Surrogate-model predictions

cubic YB12 (110) on top of tetragonal Cu2ZnSnS4 (001) by ML-estimated r2SCAN+rVV10 (remark: this method failed a lab check: work of separation) => work of separation 1.99 J/m²
tetragonal MoB (001) on top of rhombohedral Bi2Te2Se (0001) by ML-estimated r2SCAN+rVV10 (remark: this method failed a lab check: work of separation) => work of separation 0.77 J/m²
hexagonal PtSn (10-11) on top of tetragonal NdOCl (001) by ML-estimated r2SCAN+rVV10 (remark: this method failed a lab check: work of separation) => work of separation 0.47 J/m²
cubic Co (100) on top of monoclinic CaGa4O7 (110) by ML-estimated r2SCAN+rVV10 (remark: this method failed a lab check: work of separation) => work of separation 1.65 J/m²
cubic Sr3BiN (110) on top of cubic MgSc2S4 (110) by ML-estimated r2SCAN+rVV10 => work of separation 1.55 J/m²
cubic SrPd2 (110) on top of tetragonal CuInS2 (110) by ML-estimated r2SCAN+rVV10 (remark: this method failed a lab check: work of separation) => work of separation 1.73 J/m²
tetragonal PaAs2 (001) on top of orthorhombic Ag2SO4 (011) by ML-estimated r2SCAN+rVV10 (remark: this method failed a lab check: work of separation) => work of separation 1.43 J/m²
cubic ScRh3 (110) on top of cubic PtAl (110) by ML-estimated r2SCAN+rVV10 => work of separation 3.85 J/m²
orthorhombic ScGe2 (010) on top of tetragonal BaHCl (001) by ML-estimated r2SCAN+rVV10 (remark: this method failed a lab check: work of separation) => work of separation 0.43 J/m²
cubic ScF3 (110) on top of hexagonal PbI2 (0001) [4H polytype] by ML-estimated r2SCAN+rVV10 => work of separation 0.18 J/m²
P4/mmm TaRu(101) on I4/m Zr5Te4(110) by ML-estimated r2SCAN+rVV10 => work of separation 2.03 J/m²
tetragonal Nb5Te4 (100) on top of W (110) (Im-3m) by ML-estimated r2SCAN+rVV10 => work of separation 1.58 J/m²
cubic NbO (100) on top of tetragonal RbN3 (112) by ML-estimated r2SCAN+rVV10 (remark: this method failed a lab check: work of separation) => work of separation 0.79 J/m²
6H SiC (0001)A on top of orthorhombic InGaN2 (100) [wurtzite (11-20)] by ML-estimated r2SCAN+rVV10 => work of separation 2.88 J/m²
C2/m Ta2Te3(20-1) on I-42m Zr3GeO8(101) by ML-estimated r2SCAN+rVV10 (remark: this method failed a lab check: work of separation) => work of separation 0.41 J/m²
tetragonal TaP (001) on top of cubic Au (110) by ML-estimated r2SCAN+rVV10 => work of separation 3.88 J/m²